# Predictions of a model fitted to DFT for known or invented materials (not calculations)

O₆Se₂Ti [P2₁/c], Nb_Ti center by ML-HSE06 hybrid DFT (remark: further charges may be stable) => trap level Et − Ev (+1/0) 3.39 eV
Co₂Cs₂Na₄O₅ [P4₂/mnm] by ML-r²SCAN+U => average electron effective mass 0.66 m0
melt-quenched amorphous S-Si-Te-Sb (25 at.% Si, 12 at.% Te and 9 at.% Sb, balance S) by ML-r²SCAN+D3 (remark: a learned potential made the glass) => formation energy per atom (ΔEf) -0.47 eV/atom
Ce₂LaNbRb₄S₁₀Sr [C2/m] by ML-r²SCAN+rVV10 => average electron effective mass 1.95 m0
melt-quenched amorphous Hf-Al-Zr-O (cation ratio Hf:Al:Zr = 85:8:7) by ML-r²SCAN+rVV10 (remark: a learned potential made the glass) => formation energy per atom (E_form) -3.70 eV/atom
Ge₂Ni₅Y [Immm], (112) facet by ML-r2SCAN meta-GGA => E_vac − EF 4.31 eV
Ag3AuSe2 [I4132], As on Se's site by ML-r²SCAN with HSE06 band edges (remark: further charges may be stable) => trap level Et − Ev (0/-1) 0.13 eV
As₄MgS₈ [P1̄] by ML-r2SCAN meta-GGA => mh* 1.51 m0
I4/mmm Bi₂O₂Se (101)/P6₃/mmc GaSe (0001) heterojunction by ML-r²SCAN+rVV10 with HSE06 band edges => valence band offset (film relative to the substrate) 0.71 eV
GaAs₀.₆₂₅P₀.₃₇₅/AlAs interface, coherently strained to (001)-oriented AlP by ML-HSE06 + spin-orbit coupling (remark: this method failed a lab check) => valence band offset (first layer relative to the second layer) 0.39 eV
Co₃Cr₂Fe₂Mg₂Te₅ [P3m1], (112̄0) facet by ML-rev-vdW-DF2 => E_vac − EF 4.32 eV
ordered Sn₀.₈Ge₀.₂Te₀.₈Se₀.₂ [Pnma] by ML-r2SCAN meta-GGA => shear modulus G 15.0 GPa
amorphous Si57Al36Sc5Ti2 oxynitride with 28% N by ML-r2SCAN meta-GGA (remark: a learned potential made the glass) => formation energy per atom (ΔEf) -2.44 eV/atom
1L-GeSe contacted by Hf (0001) by ML-r²SCAN+rVV10 with HSE06 band edges (remark: this method failed a lab check) => n-type Schottky barrier 1.15 eV
MgO₃V₂ [I4/mmm] by ML-r²SCAN+U => formation enthalpy -2.46 eV/atom
P2₁/c Ag₂SiS₃ (001)/C2/c Y₂MoO₆ (100) heterojunction by ML-r²SCAN+rVV10 with HSE06 band edges => valence band offset (film relative to the substrate) 1.30 eV